Surrogate-model predictions

At the surrogate r2SCAN+rVV10 level, tetragonal RuIn3(001) grown on tetragonal Cu2CdSiTe4(110) shows an interfacial work of separation of 1.2 J/m^2. According to surrogate r2SCAN+rVV10, rhombohedral Ti2O3(11-20) grown on cubic TiC(100) has an interfacial work of separation of 2.6 J/m^2. At the surrogate r2SCAN+rVV10 level, tetragonal TiGa3(112) grown on pyroxene-type BiGaO3(001) (remark: this method failed a lab check: work of separation) shows an interfacial work of separation of 1.5 J/m^2. At the surrogate r2SCAN+rVV10 level, B35 CoSn(10-10) grown on B2 HoHg(100) shows an interfacial work of separation of 3.1 J/m^2.